K7LiPb8O12 in P1
functional: ML-DFT-HSE06
predicted band gap: 2.25 eV

Ca2Al4Te2As3P in P-1
functional: ML-DFT-HSE06
predicted band gap: 1.83 eV